All values below are estimates from a machine-learned model of what the named method would give, not calculations or measurements. Some random noise has been added.

With exchange and correlation described by ML-predicted HSE06, the incremental interstitial binding energy for the defect in diamond cubic Si (Fd3̄m) made by adding the Ta interstitial to the vacancy-dopant cluster C3V (remark: all defects neutral) is 4.39 eV.
For the segregation energy (minimum dopant energy over interface sites minus its energy within the semiconductor) for the Si$_{0.9}$Ge$_{0.1}$O$_2$/Si (100) heterointerface hosting one Cr atom in an interstitial position (remark: an idealized interface; a learned potential made the glass), the ML-predicted r²SCAN value is -0.03 eV.
Q: What is the ML-predicted r²SCAN bulk-to-interface transfer energy (dopant energy at the best interface site minus that in the semiconductor) for Se occupying one Si site at an interface site in the Ta$_2$AlC/Si (111) stack (remark: an idealized interface)? A: -2.47 eV.
Q: What is the ML-predicted HSE06 binding energy (positive if they attract) (between neutral defects) for the Li(i)–Mn(i) center in beta-gallium oxide (#12)? A: 1.0 eV.
System: an interstitial Cr atom bound to a vacancy decorated with two Zn on adjacent substitutional sites in diamond cubic Si (Fd-3m); functional: ML-predicted HSE06; interstitial trapping energy (energy before capture minus energy after, neutral charge states throughout): about 2.3 eV.
For the interface between Sn (100) and TiSi$_2$ (001) (C49 structure) containing Cl at a dose of 1.4e15 cm^-2 (remark: not checked against measurements), the impurity-modified work of separation at the ML-predicted r²SCAN level of theory is 0.9 J/m2.
The ML-predicted HSE06 result for the E<sub>bind</sub> for neutral defects (positive = bound) of Ta in an interstitial position next to a substitutional Pt impurity at the Ti site (Ta<sub>i</sub>–Pt<sub>Ti</sub>) in tetragonal SrTiO<sub>3</sub> is 7.23 eV.
Evaluating the binding energy E_b (neutral defects, > 0 is attractive) for the Be-Nb pair (Be_Ge–Nb_i) in diamond-cubic germanium with ML-predicted HSE06 gives 2.3 eV.
ML-predicted HSE06 puts the E_bind (neutral pair from neutral constituents, energy cost of separating the pair) for O on Si's site next to Y on Ge's site in zinc-blende SiGe (F-43m, an ordered alloy) at 3.40 eV.
The value we adopt for the ML-predicted r2SCAN+rVV10 film-substrate work of separation (including relaxation, with the impurity remaining on the surface where it is more stable) of the Mo (110)/SrO-terminated SrTiO$_3$ (001) (cubic perovskite structure) stack with 8.2 N atoms per square nanometre between the layers (remark: this method failed a lab check: a work of adhesion's change between two substrates) is 1.3 J/m2.
The ML-predicted HSE06 binding energy of the complex for neutral pair from neutral constituents (positive = bound) for a germanium–boron defect pair (Ge_La–B_La) in hexagonal La2O3 (P-3m1, #164) is about 0.8 eV.
The dopant segregation energy obtained with ML-predicted r²SCAN for the P_Si substitutional defect at the boundary between SiGe (110) and a film of NbPt$_2$ (remark: an idealized interface) is about -1.3 eV.
